## non-crystalline Ga0.09Ge0.17Si0.74
ML-r2SCAN+rVV10 results
remark: a learned potential made the glass
elastic modulus (E): 98 GPa

## a-Ca0.59Lu0.25Zr0.16
ML-r²SCAN results
remark: a learned potential made the glass; the modulus is about 15% above a fully relaxed glass's
elastic modulus (E): 24 GPa

## non-crystalline Ga0.48Se0.52
ML-r2SCAN+rVV10 results
remark: a learned potential made the glass
elastic modulus (E): 47 GPa

## non-crystalline SiBOxNy (Si:B = 71:29, O:N = 61:39)
ML-r2SCAN+rVV10 results
remark: a learned potential made the glass
elastic modulus (E): 108 GPa

## non-crystalline Ga0.1Te0.57Se0.33
ML-r2SCAN+rVV10 results
remark: a learned potential made the glass
elastic modulus (E): 20 GPa

## non-crystalline Si0.63Na0.14P0.13Ba0.1O1.755
ML-r2SCAN+rVV10 results
remark: a learned potential made the glass
elastic modulus (E): 50 GPa

## non-crystalline Si0.62Zr0.38O2
ML-r2SCAN+rVV10 results
remark: a learned potential made the glass
elastic modulus (E): 76 GPa

## a-Co0.56Fe0.08Sb0.17P0.19
ML-r²SCAN results
remark: a learned potential made the glass; the modulus is about 15% above a fully relaxed glass's
elastic modulus (E): 119 GPa

## a-Ta0.48Ti0.4W0.12
ML-r²SCAN results
remark: a learned potential made the glass; the modulus is about 15% above a fully relaxed glass's
elastic modulus (E): 115 GPa

## non-crystalline Si0.74Hf0.26O2
ML-r2SCAN+rVV10 results
remark: a learned potential made the glass
elastic modulus (E): 71 GPa

## non-crystalline As0.13Te0.56Se0.31
ML-r2SCAN+rVV10 results
remark: a learned potential made the glass
elastic modulus (E): 17 GPa

## non-crystalline SiAlYOxNy (Si:Al:Y = 34:34:32, O:N = 88:12)
ML-r2SCAN+rVV10 results
remark: a learned potential made the glass
elastic modulus (E): 114 GPa